# Properties predicted by machine learning for materials that may not exist

With ML-HSE, we obtain for triclinic Ca₂O₇V₂ (P1̄) a predicted band gap Eg of 4.58 eV.
With ML-r2SCAN+U, we obtain for rhombohedral Ca₃NaO₆Pt (R3̄c) a Drude plasma frequency of 1.07 eV.
With ML-r²SCAN, we obtain for orthorhombic K₂SnF₄·H₂O (Pnma) an electronic dielectric constant of 2.33.
With ML-HSE06, on the structure from r2SCAN+rVV10, we obtain for tetragonal AgMnO₄ (I4₁/a) a HSE06 electronic dielectric constant of 6.63.
With ML-r²SCAN, we obtain for amorphous Nb46Si29Te18Cu7 (remark: a learned potential made the glass) an ε(0) of 18.1.
With ML-DD-RSH-CAM, we obtain for a missing F atom (v(F)) in tetragonal FOSc (I4mm) (remark: further charges may be stable) an E(+/0) - E_VBM of 6.12 eV.
Calculations on silicon yttrium oxide glass (Y/(Si+Y) = 0.03) with ML-HSE (remark: a learned potential made the glass) yield a predicted bandgap energy with band tails included of 6.26 eV.
Calculations on Fm-3m Na2Te(110) on R-3m KHoS2(0001) with ML-r2SCAN+rVV10 (remark: this method failed a lab check) yield an interfacial work of separation of 0.39 J/m^2.